Estimates from a network trained on simulations.

formula & method & remark & result \\
\hline
AlGaN₂(10-10)/TiB interface & ML-r2SCAN with HSE06 band edges & this method failed a lab check & electron barrier 1.5 eV \\
amorphous Ni92Sc8 oxide & ML-r2SCAN+rVV10 & a learned potential made the glass & Young's modulus 108 GPa \\